Surrogate-model predictions

According to ML-estimated HSE06, substitutional C on the Si site adjacent to P at a site normally held by Si in Si-I (remark: shallow levels aren't counted) has a ε(0/-1) − E_V of 0.89 eV.
At the ML-HSE06 level, the O_N-Y_Al pair in wurtzite AlN (remark: shallow levels aren't counted) shows a +1/0 charge-state transition energy above the VBM of 4.93 eV.
According to estimated HSE06, In on Hf's site next to interstitial O in HfZrO4 in Pc (an ordered alloy) (remark: shallow levels aren't counted) has a (+1/-1) level measured from the valence band maximum of 1.22 eV.
According to surrogate HSE06, interstitial Ni directly beside Na on the Mg sublattice in MgO in Fm-3m (remark: shallow levels aren't counted) has a transition level above valence band (+1/0) of 2.71 eV.
According to estimated HSE06, a nearest-neighbor pair of Se replacing an O atom and Ca in place of one Si atom in α-quartz SiO2 (remark: shallow levels aren't counted) has a location of ε(-1/-2) above the valence band edge of 4.78 eV.
At the ML-HSE06 level, the Mg_Ge substitutional defect immediately neighbouring the Hf_Ge substitutional defect in rutile GeO2 (remark: shallow levels aren't counted) shows a ε(+1/0) referenced to the valence band edge of 0.13 eV.
According to ML-HSE06, a complex of an interstitial H atom and a vanadium substitutional on C in 4H-silicon carbide in P6$_{3}$mc (remark: shallow levels aren't counted) has a transition level above valence band (+2/0) of 1.22 eV.
According to ML-predicted HSE06, the O_i defect adjacent to the Cu_i defect in monoclinic HfO2 (remark: shallow levels aren't counted) has a +2/0 thermodynamic level (from VBM) of 1.87 eV.
At the ML-estimated HSE06 level, Sb at a site normally held by Cd with C on the Cd sublattice as its nearest neighbour in zinc-blende CdTe (remark: shallow levels aren't counted) shows an energy of the +3/+1 transition above the valence band top of 0.61 eV.
At the ML-HSE06 level, an I_N substitution next to a F interstitial in bulk hexagonal BN (remark: shallow levels aren't counted) shows a thermodynamic charge transition level (+1/-1) from the valence band of 4.6 eV.
According to ML-predicted HSE06, the P_O substitutional defect with substitutional Ge on the In site as its nearest neighbour in bixbyite In2O3 in Ia-3 (remark: shallow levels aren't counted) has an energy of the +6/+4 transition above the valence band top of 0.95 eV.
At the ML-predicted HSE06 level, interstitial Cu next to Hf occupying one Al site in alpha-Al2O3 in R-3c (remark: shallow levels aren't counted) shows a position of the +1/0 level above the VBM of 6.1 eV.
At the estimated HSE06 level, a nearest-neighbor pair of P on the W site and B replacing a W atom in bulk 2H-WS2 (remark: shallow levels aren't counted) shows a -2/-3 ionization level above the VBM of 1.14 eV.
At the ML-estimated HSE06 level, a nearest-neighbor pair of an extra, interstitial Cl atom and a Cu_Ga substitution in zinc-blende GaP (remark: shallow levels aren't counted) shows a transition level above valence band (0/-1) of 0.44 eV.
At the ML-HSE06 level, an interstitial K atom directly beside one Ba atom in place of a host Si atom in β-Si3N4 in P63/m (remark: shallow levels aren't counted) shows a +2/+1 ionization level above the VBM of 0.14 eV.
According to ML-estimated HSE06, a complex of a vacancy on the O site and interstitial Cu in hexagonal La2O3 (remark: shallow levels aren't counted) has a transition level above valence band (+3/+1) of 3.47 eV.
At the surrogate HSE06 level, Re on the Si site beside P at an O site in ZrSiO4 in I41/amd (remark: shallow levels aren't counted) shows a transition level above valence band (+8/+6) of 1.16 eV.
According to surrogate HSE06, Li at an interstitial site directly beside one Pd atom in place of a host Ge atom in germanium (remark: shallow levels aren't counted) has an energy of the 0/-1 transition above the valence band top of 0.4 eV.
According to ML-predicted HSE06, the N_O-K_i complex in β-Ga2O3 in C2/m (remark: shallow levels aren't counted) has a +2/+1 thermodynamic level (from VBM) of 1.4 eV.
According to ML-predicted HSE06, the nearest-neighbour pair of a single Cd atom replacing Sn and one Na atom in place of a host Sn atom in α-SnO in P4/nmm (remark: shallow levels aren't counted) has a (0/-1) level measured from the valence band maximum of 0.13 eV.
At the ML-HSE06 level, the Si_Zn substitutional defect with the N_i defect as its nearest neighbour in zinc-blende ZnS (remark: shallow levels aren't counted) shows a +2/+1 ionization level above the VBM of 0.12 eV.
According to ML-HSE06, the first-neighbour pair formed by an interstitial Mn atom and an interstitial C atom in diamond (remark: shallow levels aren't counted) has a +2/+1 level, VBM-referenced of 0.64 eV.
According to surrogate HSE06, a complex of a P atom occupying a Se site and a Sb atom occupying a W site in 2H-WSe2 (remark: shallow levels aren't counted) has a transition level above valence band (0/-1) of 0.22 eV.
At the ML-HSE06 level, Ta at the Si position paired with vanadium at an interstitial site in Si2N2O in Cmc2_1 (remark: shallow levels aren't counted) shows a transition level ε(−/2−) measured from the VBM of 5.9 eV.